* HfMg2Be2Cr4O18 (space group No. 4): ML-DFT (r2SCAN) effective mass of electrons 14 m_0
* RbSr4(BO3)3 (space group No. 40): ML-DFT (r2SCAN) effective mass of electrons 0.5 m_0
* NaAlSe2 (space group No. 15): ML-DFT (r2SCAN) effective mass of electrons 0.25 m_0
* silver hexachlororhenate (Ag2ReCl6) (space group No. 2): ML-r²SCAN+U+rVV10 effective mass of electrons 4 m_0
* Na3AlRh2O6 (space group C2/m): ML-DFT (r2SCAN) effective mass of electrons 2.1 m_0
* Bi4Ge5RuO18 (space group No. 1): ML-DFT (r2SCAN) effective mass of electrons 12 m_0
* TlMnAlF6 (space group Imma): ML-r²SCAN+U effective mass of electrons 1.1 m_0
* Be2Al6Zn5Ge7As20 (space group No. 39): ML-r²SCAN+rVV10 effective mass of electrons 0.23 m_0
* Rb3Mg2NiF9 (space group No. 164): ML-r²SCAN+U effective mass of electrons 29 m_0
* C12H12BIN8Pb (space group No. 2): ML-r²SCAN+rVV10 effective mass of electrons 5 m_0
* Tl3MgIn3Br8 (space group No. 166): ML-r²SCAN+rVV10 effective mass of electrons 0.5 m_0
* BiCuPtS3 (space group P212121): ML-r²SCAN+rVV10 effective mass of electrons 0.5 m_0